Estimates, from a fitted model

# ML-estimated index of refraction; ML-estimated energy gap [eV]; ML-estimated melting point [kelvin]
COSe = 1.68 4.97 290
Co2Ca4Si3O13 = 1.81 3.16 1800
F0.04H1.96 = 1.19 13.55 29
CaZrSi3O9 = 1.69 6.71 1900
LiLu0.99Ho0.01F4 = 1.47 10.92 1200
Cs2Ca2H2I4Br2O = 1.79 4.88 720
GaNaS2 = 2.10 3.55 1200
Li6Te2ClO8F = 1.64 4.69 1200